# A fitted model's guesses for possibly hypothetical materials (not first-principles results)

Ag26Pd27Sn25 [R3] by ML-r²SCAN → cell volume per atom 18.7 Å^3/atom
C24H40S2Si2 [C2, no. 5] by ML-r²SCAN+rVV10 → cell volume per atom 9.29 Å^3/atom
FrMgI3 [Pca2_1, no. 29] by ML-r²SCAN+rVV10 → cell volume per atom 42.4 Å^3/atom
La5RhB3 [P-62m, no. 189] by ML-r²SCAN → cell volume per atom 23.7 Å^3/atom
TiFe2Pt2Ga3 [P-4m2, no. 115] by ML-r²SCAN+rVV10 → cell volume per atom 14.0 Å^3/atom
Rb3BaCu7S6 [C2/m, no. 12] by ML-r²SCAN → cell volume per atom 22.1 Å^3/atom
Y2IrPdGa6 [R-3m] by ML-r²SCAN → cell volume per atom 18.5 Å^3/atom
Ca4YAm2BiO12 [P-1, no. 2] by ML-r²SCAN → cell volume per atom 14.0 Å^3/atom